Estimated by a model fitted to DFT

* alpha-quartz SiO2 [P3221], Mg on Si's site next to interstitial O: estimated HSE06 binding energy (energy cost of separating the pair) for Mg_{Si}• + Oᵢ× ⇌ (Mg_{Si}-Oᵢ)• 2.7 eV